# A fitted model's guesses for known or invented materials (not first-principles results)

At the ML-r2SCAN+rVV10 level, a neutral Se vacancy in CdAl2Te3Se (P1) (Se-rich) shows a formation enthalpy of 3.1 eV.
According to ML-r²SCAN, a neutral S vacancy in Sc3CNS (P-3m1) (S-rich) has a formation enthalpy of 4.2 eV.